| crystal | symmetry | functional | Drude plasma energy ħΩ_p [eV] |
|---|---|---|---|
| ZnHf4C2As | P2_1/c | ML-DFT (r2SCAN) | 3.02 |
| Ag3KF6 | Cmmm | ML-DFT (r2SCAN) | 1.25 |